## Cu2NpLaBa2Te6 (P-1), at 300 K
ML-r2SCAN results
monoisotopic lattice thermal conductivity: 1.07 W m⁻¹ K⁻¹